# Estimates from a network trained on simulations for materials that may not exist (not first-principles results)

## trigonal BaSbIrO<sub>6</sub> [No. 157], temperature: 300 K
ML-r²SCAN results
phonon thermal conductivity of the isotopically pure crystal: 4.6 W/mK

## ZrMn2AsO6 [P4mm], at 300 K
ML-r²SCAN+U results
phonon thermal conductivity of the isotopically pure crystal: 4.5 W/mK